1. PtSb2Te5 (P-3m1, #164): ML-r2SCAN+rVV10 predicted band gap 0.00 eV
2. SnBO3 (Pnma, #62): ML-r2SCAN+U predicted band gap 2.67 eV
3. Sr2AgO3 (Immm, #71): ML-r²SCAN predicted band gap 0.00 eV
4. (131)-oriented Ti3Zn2Ga surface (Cmmm, #65): ML-GGA-PBEsol work function 4.40 eV
5. non-crystalline Si–Mg–Ti–O–N (26.1 at.% Si, 12 at.% Mg, 2 at.% Ti, 43.1 at.% O and 16.8 at.% N): ML-r²SCAN (remark: a learned potential made the glass) formation energy -2.36 eV/atom
6. Zr4P3 (Cmcm), P and Zr on each other's sites, charge: 0: ML-r²SCAN energy to exchange two nearby atoms 5.36 eV
7. Mg2Fe3O7 (P-1), (01-1) surface: ML-r²SCAN ionization energy 5.39 eV
8. WV2NiB3 (Cmcm): ML-r²SCAN formation energy -0.65 eV/atom
9. (112)-oriented NaLiBa2Lu2Ge2O8F4 surface (I41/acd, #142): ML-r²SCAN surface energy 1.01 J/m2
10. praseodymium oxybromide (P4/nmm, #129): ML-r2SCANh static dielectric constant 12.0
11. K2Se(110) [Fm-3m]/GeO2(110) [P42/mnm] junction, coincidence cell 2: ML-r2SCAN+rVV10 with HSE06 band edges valence offset (film less substrate) 2.07 eV
12. CrIrOS2 (C2/m): ML-r²SCAN formation energy -0.98 eV/atom
13. non-crystalline Si–Mg–Sr–O (20.9 at.% Si, 9.5 at.% Mg, 9.1 at.% Sr and 60.5 at.% O): ML-r²SCAN (remark: a learned potential made the glass) formation energy -3.05 eV/atom
14. Be3Zn10Hg2Te15 (C2): ML-HSE electronic permittivity 7.72
15. TiS2/monolayer MoSe2 junction: ML-r2SCAN+rVV10 with HSE06 band edges (remark: this method failed a lab check) electron barrier 1.73 eV
16. Bi (R-3m), dilute Al solute: ML-r2SCAN+rVV10 heat of solution from its element 0.83 eV
17. amorphous Lu66Ti34 oxide: ML-r2SCAN with HSE06's shift (remark: a learned potential made the glass; this method failed a lab check) predicted Tauc gap 4.42 eV
18. Li3Ca2AuO6 (C2/m, #12): ML-r²SCAN formation energy -1.95 eV/atom
19. Pb2Zn5I12 (P21/m, #11): ML-r2SCAN+rVV10 formation energy -0.65 eV/atom
20. Ca3Ga2Ni3Ag7Pd6 (P2/c, #13): ML-r²SCAN shear modulus 34.8 GPa
21. amorphous Fe75Na17P8: ML-r²SCAN (remark: a learned potential made the glass) formation energy 0.12 eV/atom
22. (111)-oriented LaCeSc4Nb4Co2 surface (P4/mmm, #123): ML-r²SCAN surface energy 1.44 J/m2
23. SrLaCeTiO4 (Cc): ML-r²SCAN predicted band gap 0.00 eV
24. non-crystalline B–Si–W–O (18.8 at.% B, 10.8 at.% Si, 5.2 at.% W and 65.3 at.% O): ML-r2SCAN+rVV10 (remark: a learned potential made the glass) density 2.87 g/cm³
25. (110)-oriented La2US5 surface (Pnma, #62): ML-r²SCAN surface energy 0.71 J/m2
26. CsCrInO3 (P21, #4): ML-r2SCAN+rVV10 hole mass 6.2 m_e
27. TiV2O7 (Pa-3, #205), Ti/V site exchange, charge: 0: ML-r²SCAN energy to exchange two nearby atoms 1.49 eV
28. Si0.125Ge0.875/Si0.875Sn0.125 heterojunction on a (110) Si0.3125Ge0.6875 substrate: ML-HSE06 with spin–orbit coupling (remark: this method failed a lab check) hole barrier from the first layer into the second 0.38 eV
29. diamond(111) covered by IrGa: ML-r²SCAN interface energy 3.11 J/m²
30. BaSr3NbAlO8 (P-1, #2): ML-r²SCAN hole mass 4.3 m_e
31. LaAl0.75Sc0.25O3/LaGaO3 heterojunction on a (001) KTaO3 substrate: an ML model of a dielectric-dependent hybrid with spin–orbit coupling (remark: this method failed a lab check) electron barrier from the first layer into the second -0.45 eV
32. YMn2Al9 (P6/mmm, #191): ML-r²SCAN plasma frequency 2.89 eV